Neural-network predictions (not first-principles results)

ML-r2SCAN meta-GGA predicts that Mn3MgN [Pm-3m] has a sunlight absorbed by an opaque piece of 50.2 %.

ML-r2SCAN meta-GGA gives CdSi2 [Pnnm] a sunlight absorbed by an opaque piece of 51.2 %.

ML-r2SCAN meta-GGA predicts that Ga2Be3Nb3 [Cmcm, orthorhombic] has a sunlight absorbed by an opaque piece of 44.2 %.

ML-r²SCAN+rVV10 predicts that ZrDy6Te2 [P-62m, hexagonal] has a sunlight absorbed by an opaque piece of 46.1 %.

ML-r2SCAN meta-GGA gives Nb2V3Mn [P63/mmc] a sunlight absorbed by an opaque piece of 37.3 %.

ML-r2SCAN meta-GGA gives Zr4CuSc2 [P-1, triclinic] a sunlight absorbed by an opaque piece of 38.2 %.

ML-r2SCAN meta-GGA gives Y8SbAs2P2S3 [R-3m, rhombohedral] a sunlight absorbed by an opaque piece of 55.9 %.

ML-r2SCAN meta-GGA gives Os5Ge2Sn [Fmmm, orthorhombic] a sunlight absorbed by an opaque piece of 43.2 %.

ML-r2SCAN meta-GGA predicts that Zn2Ag5Li5 [R-3m, rhombohedral] has a sunlight absorbed by an opaque piece of 13.9 %.

ML-r2SCAN meta-GGA gives Cr2Ta6La9N19 [P4/mmm, tetragonal] a sunlight absorbed by an opaque piece of 62.0 %.

ML-r2SCAN meta-GGA predicts that Ti3Mo2Nb2 [C2/m] has a sunlight absorbed by an opaque piece of 33.9 %.

ML-r²SCAN+rVV10 gives La3PdO [Pm-3m] a sunlight absorbed by an opaque piece of 39.7 %.

ML-r²SCAN+rVV10 gives Bi4RhNiY2 [Amm2, orthorhombic] a sunlight absorbed by an opaque piece of 43.1 %.

ML-r2SCAN meta-GGA predicts that CuLaSrSi3 [Fmmm, orthorhombic] has a sunlight absorbed by an opaque piece of 55.6 %.

ML-r2SCAN meta-GGA predicts that Sn7Ni8GaZr7Ge [P-3m1, trigonal] has a sunlight absorbed by an opaque piece of 48.7 %.

ML-r2SCAN meta-GGA gives AlAu4Mn [C2/m, monoclinic] a sunlight absorbed by an opaque piece of 33.8 %.

ML-r2SCAN meta-GGA predicts that AuSnMg3 [Cmcm, orthorhombic] has a sunlight absorbed by an opaque piece of 24.9 %.

ML-r2SCAN meta-GGA predicts that Ga2Pd4YSr [P-6m2, hexagonal] has a sunlight absorbed by an opaque piece of 34.3 %.

ML-r2SCAN meta-GGA gives Ir3Y2Ge2 [Cmcm, orthorhombic] a sunlight absorbed by an opaque piece of 48.4 %.

ML-r2SCAN meta-GGA gives Ga2PtY2 [C2/m, monoclinic] a sunlight absorbed by an opaque piece of 44.7 %.

ML-r2SCAN meta-GGA predicts that GaAg4Y5 [P4/mmm, tetragonal] has a sunlight absorbed by an opaque piece of 41.9 %.

ML-r2SCAN meta-GGA gives PdHf3B2 [Pm, monoclinic] a sunlight absorbed by an opaque piece of 45.4 %.

ML-r2SCAN meta-GGA predicts that PdSnSe [P213] has a sunlight absorbed by an opaque piece of 47.4 %.

ML-r2SCAN meta-GGA predicts that CaRhNiY5 [Imm2] has a sunlight absorbed by an opaque piece of 44.2 %.

ML-r2SCAN meta-GGA predicts that Ir4InY2Ge3 [P-4m2, tetragonal] has a sunlight absorbed by an opaque piece of 45.1 %.

ML-r2SCAN meta-GGA gives Au9Pd3Y [C2/m, monoclinic] a sunlight absorbed by an opaque piece of 37.2 %.

ML-r2SCAN meta-GGA gives Pd6In2Zn11La2 [P4_2mc, tetragonal] a sunlight absorbed by an opaque piece of 30.6 %.

ML-r2SCAN meta-GGA gives GaPdMg4 [I422, tetragonal] a sunlight absorbed by an opaque piece of 21.4 %.

ML-r2SCAN meta-GGA predicts that ErAu2 [I41/amd] has a sunlight absorbed by an opaque piece of 44.5 %.

ML-r2SCAN meta-GGA gives Ag5Ba6Si [Immm, orthorhombic] a sunlight absorbed by an opaque piece of 50.8 %.

ML-r2SCAN meta-GGA gives InAg2Ca2 [C2/c, monoclinic] a sunlight absorbed by an opaque piece of 29.0 %.

ML-r2SCAN meta-GGA gives Ga3CuMg3 [C2/m, monoclinic] a sunlight absorbed by an opaque piece of 30.0 %.